Within ML-r²SCAN+rVV10, Pb(001) bonded to BeAl2O4(100) (olivine type) (remark: this method failed a lab check) is found to have a work of separation (WoS) of 0.8 J/m2.
Within ML-r²SCAN+rVV10, Sc(0001) bonded to N-terminated Ta2N(11−21) (ε-Fe2N type) (remark: this method failed a lab check) is found to have a work of separation (WoS) of 3.9 J/m2.
Within ML-r²SCAN+rVV10, Fe(110) bonded to ZnF2(100) (rutile type) (remark: this method failed a lab check) is found to have a work of separation (WoS) of 1.3 J/m2.
Within ML-r²SCAN+rVV10, Ga(010) bonded to MgF2(100) (rutile type) (remark: this method failed a lab check) is found to have a work of separation (WoS) of 0.2 J/m2.
TiN(001) on ZrSi2(111) (C49 structure) was studied in ML-r²SCAN+rVV10 (remark: this method failed a lab check), where its work of separation (WoS) equals 1.4 J/m2.
In(101) bonded to Ti-terminated TiB2(0001) (aluminium diboride type) was studied in ML-r²SCAN+rVV10 (remark: this method failed a lab check), where its work of separation (WoS) equals 3.3 J/m2.
W(110) on SrO(001) (rock salt structure) was studied in ML-r²SCAN+rVV10 (remark: this method failed a lab check), where its work of separation (WoS) equals 1.2 J/m2.
Within ML-r²SCAN+rVV10, Pb(111) bonded to LaScO3(010) (orthorhombic perovskite type) (remark: this method failed a lab check) is found to have a work of separation (WoS) of 1.0 J/m2.
Within ML-r²SCAN+rVV10, Sn(100) bonded to NaF(001) (rock salt type) (remark: this method failed a lab check) is found to have a work of separation (WoS) of 0.2 J/m2.
Within ML-r²SCAN+rVV10, CuZn(110) on B-ended Mo2B(001) (CuAl2 structure) (remark: this method failed a lab check) is found to have a work of separation (WoS) of 3.2 J/m2.
Ga(010) bonded to C(111) (diamond structure) was studied in ML-r²SCAN+rVV10 (remark: this method failed a lab check), where its work of separation (WoS) equals 0.8 J/m2.
Within ML-r²SCAN+rVV10, Cu(001) on Sn-ended CaSnO3(010) (orthorhombic perovskite structure) (remark: this method failed a lab check) is found to have a work of separation (WoS) of 1.7 J/m2.